Properties predicted by machine learning (not simulated directly).

| formula | symmetry | system | method | remark | result |
|---|---|---|---|---|---|
| Sr5Zn6Si2B6 | P321 | - | ML-DFT (r2SCAN) | - | shear modulus 39.8 GPa |
| Be₂Al₃BS₈ | #5 | - | ML-r2SCAN+rVV10 | without LO-TO splitting | top optical phonon 675 cm⁻¹ |
| (021) CaPd₃Bi₂ surface | #12 | - | ML-DFT (r2SCAN) | - | work function 3.58 eV |
| ordered Ti₀.₁₂₅Zr₀.₈₇₅O₂ | #71 | zirconium vacancy defect (VZr), at the allowed chemical potentials that minimize its formation energy | ML-r2SCAN with HSE06 band edges | further charges may be stable | formation energy with Fermi level in mid gap 3.60 eV |
| Pd | #194 | single ruthenium impurity atom | ML-DFT (r2SCAN) | - | heat of solution from its element 0.39 eV |
| a-Si₀.₈₉Al₀.₁₁O₀.₉₉₃N₀.₆₃₅ | - | - | ML-hybrid DFT (HSE06) | a learned potential made the glass | estimated gap with tail states 4.69 eV |
| MnS | #62 | - | ML-DFT (r2SCAN) | - | electronic permittivity by r2SCAN 6.82 |
| monolayer PbI2 on Tl(0001) | - | - | ML-r2SCAN+rVV10 with HSE06 band edges | this method failed a lab check | electron barrier -0.43 eV |
| Ce₂GeI₂ | #166 | - | an ML model of a calculation of effective masses (r2SCAN on HSE06+D3's structure, without spin-orbit coupling) | - | mean hole mass 5.7 mₑ |
| YPd3 on H-terminated diamond(001) | - | - | ML-DFT (r2SCAN) | - | interface energy 1.46 J/m² |
| TcAg₂N | #63 | - | ML-DFT (PBEsol) | - | bulk modulus 165 GPa |
| Zn(101̄0) contact to WSSe monolayer (Se side down) | - | - | ML-r2SCAN+rVV10 with HSE06 band edges | this method failed a lab check | electron barrier 1.03 eV |